* a-HfO<sub>2</sub>–AuOs interface, with 7 interfacial O atoms per nm²: ML-r2SCAN (remark: a learned potential made the glass; this method failed a lab check) effective work function (EWF) 5.87 eV
* a-ZrO<sub>2</sub>–crystalline WTa interface: ML-r2SCAN (remark: a learned potential made the glass; this method failed a lab check) effective work function (EWF) 3.78 eV
* crystalline TiNbC2 on amorphous HfSiO4 with 2 O/nm² between them: ML-r2SCAN (remark: a learned potential made the glass; this method failed a lab check) effective work function (EWF) 5.70 eV
* a-Al<sub>2</sub>O<sub>3</sub>–Zr<sub>3</sub>Nb interface: ML-r2SCAN (remark: a learned potential made the glass; this method failed a lab check) effective work function (EWF) 3.70 eV
* crystalline Nb3Pd on amorphous Al2O3: ML-r2SCAN (remark: a learned potential made the glass; this method failed a lab check) effective work function (EWF) 4.10 eV
* AlLa on amorphous Al2O3 with 7 O/nm² between them: ML-r2SCAN (remark: a learned potential made the glass; this method failed a lab check) effective work function (EWF) 3.22 eV
* a-SiO<sub>2</sub>–CdMg interface: ML-r2SCAN (remark: a learned potential made the glass; this method failed a lab check) effective work function (EWF) 3.50 eV
* Co3Lu on amorphous Al2O3: ML-r2SCAN (remark: a learned potential made the glass; this method failed a lab check) effective work function (EWF) 3.63 eV
* a-ZrO<sub>2</sub>–crystalline AlOs interface, with 2 interfacial O atoms per nm²: ML-r2SCAN (remark: a learned potential made the glass; this method failed a lab check) effective work function (EWF) 4.13 eV
* a-Al<sub>2</sub>O<sub>3</sub>–AlSb interface, with 4.5 interfacial O atoms per nm²: ML-r2SCAN (remark: a learned potential made the glass; this method failed a lab check) effective work function (EWF) 4.00 eV
* a-ZrO<sub>2</sub>–Sc<sub>3</sub>Re interface: ML-r2SCAN (remark: a learned potential made the glass; this method failed a lab check) effective work function (EWF) 3.57 eV
* a-HfO<sub>2</sub>–crystalline Hf<sub>3</sub>MoC<sub>4</sub> interface, with 2 interfacial O atoms per nm²: ML-r2SCAN (remark: a learned potential made the glass; this method failed a lab check) effective work function (EWF) 4.80 eV
* a-HfO<sub>2</sub>–W<sub>3</sub>Hf interface, with 2 interfacial O atoms per nm²: ML-r2SCAN (remark: a learned potential made the glass; this method failed a lab check) effective work function (EWF) 3.83 eV
* a-ZrO<sub>2</sub>–AgMn interface, with 7 interfacial O atoms per nm²: ML-r2SCAN (remark: a learned potential made the glass; this method failed a lab check) effective work function (EWF) 4.92 eV
* largely disordered Tc3Ca on amorphous ZrO2 with 7 O/nm² between them: ML-r2SCAN (remark: a learned potential made the glass; this method failed a lab check) effective work function (EWF) 3.75 eV
* a-SiO<sub>2</sub>–Si<sub>3</sub>Co interface: ML-r2SCAN (remark: a learned potential made the glass; this method failed a lab check) effective work function (EWF) 4.29 eV
* a-Al<sub>2</sub>O<sub>3</sub>–Hf<sub>3</sub>In interface: ML-r2SCAN (remark: a learned potential made the glass; this method failed a lab check) effective work function (EWF) 3.74 eV
* a-HfSiO<sub>4</sub>–Ru<sub>3</sub>Be interface: ML-r2SCAN (remark: a learned potential made the glass; this method failed a lab check) effective work function (EWF) 4.54 eV
* IrMn on amorphous HfO2 with 7 O/nm² between them: ML-r2SCAN (remark: a learned potential made the glass; this method failed a lab check) effective work function (EWF) 5.37 eV
* a-HfO<sub>2</sub>–Nb<sub>3</sub>Ca interface: ML-r2SCAN (remark: a learned potential made the glass; this method failed a lab check) effective work function (EWF) 3.26 eV
* a-ZrO<sub>2</sub>–crystalline W<sub>3</sub>Cr interface: ML-r2SCAN (remark: a learned potential made the glass; this method failed a lab check) effective work function (EWF) 3.97 eV
* a-SiO<sub>2</sub>–SnAl interface: ML-r2SCAN (remark: a learned potential made the glass; this method failed a lab check) effective work function (EWF) 4.19 eV
* a-ZrO<sub>2</sub>–crystalline Ti<sub>3</sub>WC<sub>4</sub> interface: ML-r2SCAN (remark: a learned potential made the glass; this method failed a lab check) effective work function (EWF) 4.13 eV
* a-ZrO<sub>2</sub>–PbTc interface, with 4.5 interfacial O atoms per nm²: ML-r2SCAN (remark: a learned potential made the glass; this method failed a lab check) effective work function (EWF) 4.56 eV
* a-ZrO<sub>2</sub>–largely disordered AlBa interface, with 7 interfacial O atoms per nm²: ML-r2SCAN (remark: a learned potential made the glass; this method failed a lab check) effective work function (EWF) 3.46 eV
* a-HfO<sub>2</sub>–BiPb interface: ML-r2SCAN (remark: a learned potential made the glass; this method failed a lab check) effective work function (EWF) 4.25 eV
* a-ZrO<sub>2</sub>–largely disordered Pt<sub>3</sub>Tl interface: ML-r2SCAN (remark: a learned potential made the glass; this method failed a lab check) effective work function (EWF) 4.84 eV
* a-SiO<sub>2</sub>–TaZn interface: ML-r2SCAN (remark: a learned potential made the glass; this method failed a lab check) effective work function (EWF) 4.03 eV
* crystalline MoVN2 on amorphous HfSiO4: ML-r2SCAN (remark: a learned potential made the glass; this method failed a lab check) effective work function (EWF) 4.24 eV
* a-HfO<sub>2</sub>–Zn<sub>3</sub>Y interface: ML-r2SCAN (remark: a learned potential made the glass; this method failed a lab check) effective work function (EWF) 3.41 eV
* a-HfSiO<sub>4</sub>–Os<sub>3</sub>Nb interface: ML-r2SCAN (remark: a learned potential made the glass; this method failed a lab check) effective work function (EWF) 4.43 eV
* Pt3Ni on amorphous ZrO2: ML-r2SCAN (remark: a learned potential made the glass; this method failed a lab check) effective work function (EWF) 4.99 eV